# Approximate values from a learned model (not calculations)

Q: What does ML-DFT-r2SCAN give for a (001)-oriented Mg4 Sr1 Y3 surface (space group P4/mmm)?
A: The workfunction is 2.6 eV.

Q: What does ML-DFT-r2SCAN give for a (100)-oriented Ba1 Si2 Y1 surface (space group Cmcm)?
A: The workfunction is 2.8 eV.

Q: What does ML-DFT-r2SCAN give for a (102)-oriented Co3 Ir1 Pt2 surface (space group P4/mmm)?
A: The workfunction is 4.9 eV.

Q: What does ML-r2SCAN+rVV10 give for the (10-12) surface of HgMoN2 (space group P63/mmc)?
A: The workfunction is 5.0 eV.

Q: What does ML-DFT-r2SCAN give for a (101)-oriented Co1 Ge2 La2 Sn4 surface (space group I4/mmm)?
A: The workfunction is 3.8 eV.

Q: What does ML-DFT-r2SCAN give for a (110)-oriented Ge3 Hf2 Ti1 surface (space group Pnma)?
A: The workfunction is 4.2 eV.

Q: What does ML-r2SCAN+rVV10 give for the (0001) surface of Zr2TaTe6 (space group P-31m)?
A: The workfunction is 4.7 eV.

Q: What does ML-DFT-r2SCAN give for a (20-3)-oriented C1 Fe2 Sc2 Si2 surface (space group C2/m)?
A: The workfunction is 3.9 eV.